Estimates, from a fitted model

ML-estimated formation enthalpy [eV per atom]:
Ag₃CoNaF₇: -1.82
Na3Ge: -0.17
Y₄Si₃O₁₂: -3.67
Sb₂Sn₃O₁₁: -1.86
NdRbF₄: -3.96
Fe₄Ge₁₃: -0.04
Cs2W3O10: -2.29
TlCs₃Cl₆: -1.75